# A fitted model's guesses for possibly hypothetical materials

According to ML-r2SCAN, orthorhombic Li3In2CoNiAg (space group Cmc21) has an estimated band gap of 0.00 eV.
According to ML-r2SCAN, amorphous Te0.64Ge0.25Se0.11 (remark: a learned potential made the glass) has a static dielectric constant of 23.8.
According to ML-DD-r2SCANH with spin-orbit coupling, rhombohedral Ca3GeO5 (space group R3c) has an estimated band gap of 5.87 eV.
At the ML-r2SCAN with HSE06 band edges level, VPt2/GaN(000-1) (remark: this method failed a lab check) shows an electron barrier of 0.96 eV.